formula & space group & case & method & remark & result \\
\hline
amorphous Al51Ta27Hf22 oxide & - & - & ML-r2SCAN+rVV10 & a learned potential made the glass & E-modulus 134 GPa \\
TbPdAl & P-62m & - & ML-r²SCAN & - & electrical resistivity at 300 K 40.5 μΩ·cm \\
P1 Se1 Y2 & P4/mmm, no. 123 & - & ML-r²SCAN & - & B$_{0}$ 87 GPa \\
ordered BaMg$_{0.75}$Zn$_{0.25}$ & P$\bar{4}$m2, no. 115 & neutral zinc monovacancy, at the Zn-rich extreme & ML-r²SCAN & - & formation enthalpy 0.28 eV \\
AlAs0.3125P0.6875/Zn0.625Cd0.375Se on AlAs0.1875P0.8125(110) & - & - & ML-HSE06 + spin-orbit coupling & this method failed a lab check & conduction band offset ΔE$_{c}$ (positive if lower in AlAs$_{0.3125}$P$_{0.6875}$) -0.13 eV \\
Ce1 O6 Sr4 & R$\bar{3}$c, no. 167 & - & ML-r2SCAN+U & - & B$_{0}$ 86 GPa \\
Bi16 Cr8 Hf1 La7 & I4/mmm, no. 139 & - & ML-r2SCAN+rVV10 & - & formation enthalpy -0.51 eV atom⁻¹ \\
Bi1 O5 V2 & C2/c, no. 15 & temperature: 300 K & ML-r2SCAN+U & - & κ$_{lat}$ without phonon-isotope scattering 3.17 W/(m K) \\
1L-SnS$_{2}$ contacted by Bi(0001) & - & - & ML-r2SCAN+rVV10 with HSE06 band edges & this method failed a lab check & electron Schottky barrier 0.20 eV \\
Cs15 Np3 Pb6 S24 Tm2 & P4$_{2}$nm, no. 102 & - & ML-r2SCAN+rVV10 & - & electron effective mass 11.0 m0 \\
zinc metagermanate & P$\bar{1}$, no. 2 & antimony dopant on a germanium site, at the defect's most favorable μ limit & ML-r2SCAN with HSE06 band edges & further charges may be stable & energy of defect formation with the Fermi level at the gap centre 0.50 eV \\
caesium antimony chloride & P$\bar{3}$m1, no. 164 & (0001) face & ML-r2SCAN+rVV10 & - & surface energy per unit area 0.16 J/m² \\
BaGeF6 & P-31c & - & ML-r2SCAN+U & - & hole effective mass m$_{h}$* 11.9 m0 \\
As1 Be1 P1 Si1 & Cc, no. 9 & tungsten dopant on a beryllium site & ML-r2SCAN with HSE06 band edges & further charges may be stable & (−/0) defect level above the top of the valence band 1.65 eV \\
Al2 As2 O7 & C2/m, no. 12 & (001) face, from the bulk band edges & ML-r²SCAN & - & ionization potential (IP) 7.60 eV \\
junction between NaTa$_{0.25}$Sb$_{0.75}$O$_{3}$ and PbTiO$_{3}$, strained to GdScO$_{3}$ (001) & - & - & an ML model of a dielectric-dependent hybrid + spin-orbit coupling & this method failed a lab check & conduction band offset ΔE$_{c}$ (positive if lower in NaTa$_{0.25}$Sb$_{0.75}$O$_{3}$) 0.23 eV \\